Neural-network predictions for known or invented materials.

We ran ML-r²SCAN+D3 on a-Ge42Se51Si7 (remark: a learned potential made the glass) and found that its estimated gap without tail states is 1.56 eV.

When a-S47Sb47Si6 is calculated with ML-HSE06 (remark: a learned potential made the glass), the estimated gap without tail states is 1.86 eV.

We ran ML-HSE06 on a-As19Ge27Se54 (remark: a learned potential made the glass) and found that its estimated gap without tail states is 2.04 eV.

When amorphous Mg39S32Y29 oxynitride with 25% N is calculated with ML-r2SCAN (remark: a learned potential made the glass), the estimated Eg including tail states is 3.25 eV.

We ran ML-r²SCAN+D3 on amorphous Ga26Sb27Se31Te16 (remark: a learned potential made the glass) and found that its estimated gap without tail states is 1.38 eV.

When amorphous Y2O3-doped GeO2 (18.3 mol% Y2O3) is calculated with ML-r2SCAN (remark: a learned potential made the glass), the estimated Eg including tail states is 3.76 eV.

When a-As12Sb8Se16Te64 is calculated with ML-HSE06 (remark: a learned potential made the glass), the estimated gap without tail states is 1.26 eV.

We ran ML-r2SCAN on a-Si0.55Y0.3Ta0.15OxNy (N/(N+O) = 0.12) (remark: a learned potential made the glass) and found that its estimated Eg including tail states is 3.47 eV.

When a-AlOxNy (N/(N+O) = 0.23) is calculated with ML-r2SCAN (remark: a learned potential made the glass), the estimated Eg including tail states is 3.14 eV.

When a-SiO2-Al2O3-Y2O3 (19 mol% Al2O3 and 7.6 mol% Y2O3, balance SiO2) is calculated with ML-r2SCAN (remark: a learned potential made the glass), the estimated Eg including tail states is 4.65 eV.

When a-SiO2-Y2O3-TiO2 (19 mol% Y2O3 and 7.1 mol% TiO2, balance SiO2) is calculated with ML-r2SCAN (remark: a learned potential made the glass), the estimated Eg including tail states is 3.61 eV.

When amorphous Ga68Ti32 oxide is calculated with ML-r2SCAN (remark: a learned potential made the glass), the estimated Eg including tail states is 3.18 eV.

When a-As49S40Sb4Se7 is calculated with ML-HSE06 (remark: a learned potential made the glass), the estimated gap without tail states is 2.26 eV.

We ran ML-r2SCAN on a-Y0.38Si0.36Al0.26OxNy (N/(N+O) = 0.23) (remark: a learned potential made the glass) and found that its estimated Eg including tail states is 3.56 eV.

We ran ML-HSE06 on a-As20S41Sb16Si23 (remark: a learned potential made the glass) and found that its estimated gap without tail states is 2.18 eV.

When a-SiO2-Ta2O5-TiO2 (21.2 mol% Ta2O5 and 8.5 mol% TiO2, balance SiO2) is calculated with ML-r2SCAN (remark: a learned potential made the glass), the estimated Eg including tail states is 3.80 eV.

When a-Si0.65Sr0.31Ti0.04OxNy (N/(N+O) = 0.3) is calculated with ML-r2SCAN (remark: a learned potential made the glass), the estimated Eg including tail states is 2.63 eV.

We ran ML-r²SCAN+D3 on a-As5Ga20Se46Si29 (remark: a learned potential made the glass) and found that its estimated gap without tail states is 1.84 eV.

We ran ML-r2SCAN on a-Ta2O5-Ga2O3-Al2O3-TiO2 (27.3 mol% Ga2O3, 19.1 mol% Al2O3 and 18.2 mol% TiO2, balance Ta2O5) (remark: a learned potential made the glass) and found that its estimated Eg including tail states is 3.45 eV.

We ran ML-HSE06 on amorphous Al2O3/Y2O3-doped SiO2 (13.3 mol% Al2O3 and 7.9 mol% Y2O3) (remark: a learned potential made the glass) and found that its estimated Eg including tail states is 5.86 eV.

We ran ML-HSE06 on amorphous Si57Al31Ti12 oxide (remark: a learned potential made the glass) and found that its estimated Eg including tail states is 4.51 eV.

We ran ML-HSE06 on a-SiO2-MgO-Ta2O5-TiO2 (23 mol% MgO, 5.2 mol% TiO2 and 4.7 mol% Ta2O5, balance SiO2) (remark: a learned potential made the glass) and found that its estimated Eg including tail states is 4.70 eV.

We ran ML-HSE06 on a-Sb32Se68 (remark: a learned potential made the glass) and found that its estimated gap without tail states is 1.43 eV.

When a-As9S4Se35Si12Te40 is calculated with ML-r²SCAN+D3 (remark: a learned potential made the glass), the estimated gap without tail states is 1.32 eV.